Properties predicted by machine learning.

We ran ML-RPBE on the RuZn₃ (111) surface [Pm-3m] and found that its RPBE-calculated oxygen adsorption energy ΔE_O* is 0.58 eV.
We ran ML-r2SCAN on Co3ZnGa3 [Pmma] and found that its formation enthalpy is -0.13 eV/atom.
We ran ML-r2SCAN+rVV10 with HSE06 band edges on R-3m Bi(0001) on Cm ScAl3N4(010) [wurtzite (11-20)] (remark: this method failed a lab check) and found that its n-type barrier height is 2.76 eV.
We ran ML-r2SCAN+rVV10 on Mo₃As₃RuS₅ [P2₁] (temperature: 300) and found that its κ_L (avg., isotopically pure, 300 K, r2SCAN-BTE) is 21.7 W/mK.
We ran ML-r2SCAN+U+rVV10 on BaMnBr4 [I41/amd] and found that its estimated E_gap is 4.35 eV.
When the Ti (0001)/SnF₄ (001) interface is calculated with ML-r2SCAN+rVV10 with HSE06 band edges (remark: this method failed a lab check), the n-type barrier height is 0.06 eV.
When Co₆ZnAl [P4/mmm] is calculated with ML-r2SCAN, the K_0 is 182 GPa.
When the As₂Te₃ (001)/Rb₂SnCl₆ (110) interface is calculated with ML-r2SCAN+rVV10 (remark: this method failed a lab check), the work of interfacial separation is 0.17 J m⁻².
We ran ML-r2SCAN on Ca₄Y₃Al₂Ge₆Pd₁₇ [Pmma] and found that its bare plasma frequency ω_pl is 2.90 eV.
When Cu₂ZnTi₂Ta₂O₁₂ [P222] (at 300 kelvin) is calculated with ML-r2SCAN+U, the isotopically pure κ_ph is 3.6 W/mK.
When Sb₀.₁₈Te₀.₆₇Se₀.₁₅ glass is calculated with ML-r2SCAN+D3 (remark: a learned potential made the glass), the energy of formation per atom is 0.03 eV/atom.
When P42/mnm RuIn3(001) on F-43m AlAs(110) is calculated with ML-r2SCAN+rVV10 with HSE06 band edges, the valence band offset ΔE_v (positive if lower in AlAs) is 0.83 eV.
We ran ML-HSE06 on Li3Sc3TiS8 [R-3m] and found that its estimated E_gap is 1.83 eV.
We ran ML-r2SCAN+rVV10 on the Sc₃AsO (111) surface [Pm-3m] and found that its specific surface energy is 0.96 J m⁻².
We ran ML-r2SCAN+rVV10 on AgMg (110) bonded to Si₃N₄ (10−10) (β-silicon nitride type) (remark: this method failed a lab check) and found that its work of separation (WoS) is 2.03 J m⁻².
When Si₀.₁₅As₀.₁₄Se₀.₁₉S₀.₅₂ glass is calculated with an ML model of a learned potential, the density is 2.54 g/cc.